Calculated results with some random noise added

With approximate DFT-HSE06, we obtain for a pair made of Lu at the Hf position and S at the O position in monoclinic HfO2 (remark: the host may rearrange around Lu_Hf–S_O(+5); Lu_Hf–S_O(+5) may not be converged; a level of Lu_Hf–S_O may be missing) a charge-state transition level (5+/3+) referenced to the VBM of 1.23 eV.
With approximate DFT-HSE06, we obtain for a missing Al atom in wurtzite AlN [P63mc, No. 186] (remark: v_Al can rearrange into a lower defect) a charge-state transition level (1-/2-) referenced to the VBM of 2.53 eV.
Calculations on a silicon divacancy in 4H-CSi with approximate DFT-HSE06 (remark: v_Si–v_Si(0) can rearrange into a lower defect; v_Si–v_Si(-1) can rearrange into a lower defect; the host may rearrange around v_Si–v_Si(-1)) yield a charge-state transition level (0/1-) referenced to the VBM of 2.07 eV.
Calculations on a pair made of Ga at the Zr position and Ti at the Zr position in m-O2Zr with approximate DFT-HSE06 yield a charge-state transition level (0/1-) referenced to the VBM of 1.08 eV.
With approximate DFT-HSE06, we obtain for Fe on Ga's site in wurtzite GaN [P63mc] a charge-state transition level (0/1-) referenced to the VBM of 2.61 eV.
With approximate DFT-HSE06, we obtain for a pair made of C at the Al position and Mg at the Al position in sapphire (Al2O3) a charge-state transition level (0/1-) referenced to the VBM of 5.38 eV.